Formula & Space group & Method & Remark & Predicted E$_g$ (with SOC) [eV] \\
\hline
CuVPS$_5$ & P-1, no. 2 & ML-HSE & - & 1.61 \\
La3SbO7 & P-1 & ML-GW (G0W0@r2SCAN) & - & 5.38 \\
SrNiCoF$_6$ & P-31c, no. 163 & ML-r2SCAN+U & - & 3.93 \\
K$_3$NdSb$_2$O$_6$ & P-3m1, no. 164 & ML-r²SCAN & 4f levels left out & 3.36 \\
C$_{24}$H$_{31}$KTa$_4$O$_{16}$ & P-1, no. 2 & ML-HSE & - & 3.80 \\
MgZn3Po2GeO10 & C2/m & ML-HSE & - & 3.35 \\
Sr6Cu3Si & P21/c & ML-r²SCAN & - & 0.00 \\
K$_2$Li$_3$AgSn$_4$Br$_{14}$ & P2$_1$, no. 4 & ML-r2SCAN+rVV10 & - & 2.46 \\
Al6InBAs8 & P-43m & ML-HSE & - & 1.70 \\
GeLa2S4 & R-3m & ML-HSE & - & 2.16 \\
Ga$_{12}$Si$_3$PtO$_{21}$ & Immm, no. 71 & ML-r²SCAN & - & 1.62 \\
Na6MgF8 & Fm-3m & ML-HSE & - & 8.51 \\